Machine-learning estimates for materials that may not exist:

ML-r2SCAN+rVV10 run on LaO7ReSi in No. 14, (010) facet finished: E_vac − E_VBM = 7.97 eV
ML-DFT-r2SCAN run on Co14Mg12P18Ru7 in No. 229, (100) facet finished: work function = 4.11 eV
ML-DFT-r2SCAN run on AlDyGe2 in No. 63 finished: rigidity modulus = 40.3 GPa
an ML model of a learned potential run on a-Ge0.2Si0.8 finished: mass per unit volume = 4.03 g/cm³